Estimates for ideal, clean interfaces

β-Zr₂N₂S(0001)/trigonal ZrS₂(0001) by ML-predicted r²SCAN+rVV10 → work of separation 0.73 J/m²
body-centered cubic V(100)/monoclinic NdS₂(100) by ML-predicted r²SCAN+rVV10 (remark: this method failed a lab check: work of separation) → work of separation 2.5 J/m²
P213 CoSi(110) on Pm-3m SrMg(110) by ML-predicted r²SCAN+rVV10 → work of separation 2.26 J/m²
cubic CdF₂(110)/cubic Ca₃SnO(110) by ML-predicted r²SCAN+rVV10 → work of separation 2.4 J/m²
tetragonal W₂B(001)/orthorhombic perovskite BaTiO₃(010) by ML-predicted r²SCAN+rVV10 (remark: this method failed a lab check: work of separation) → work of separation 2.04 J/m²
tetragonal CuInS₂(103)/cubic AlP(110) by ML-predicted r²SCAN+rVV10 → work of separation 1.15 J/m²
face-centered cubic Rh(111)/rhombohedral ZnPtF₆(01-12) by ML-predicted r²SCAN+rVV10 (remark: this method failed a lab check: work of separation) → work of separation 0.86 J/m²
SiC(110) [F-43m]/cubic SnF₃(110) by ML-predicted r²SCAN+rVV10 → work of separation 2.8 J/m²
orthorhombic YAlO₃(001)/orthorhombic Sn₂S₃(101) by ML-predicted r²SCAN+rVV10 → work of separation 0.46 J/m²
Tl(0001) on W-ended WC(0001) by ML-predicted r²SCAN+rVV10 (remark: this method has passed no lab check, and failed one on pairs that react) → work of separation 2.17 J/m²
B2 SmRh(110)/bcc Cs(100) by ML-predicted r²SCAN+rVV10 → work of separation 0.68 J/m²
tetragonal Pt₃Ge(112)/orthorhombic BaB₂Se₆(001) by ML-predicted r²SCAN+rVV10 (remark: this method failed a lab check: work of separation) → work of separation 1.05 J/m²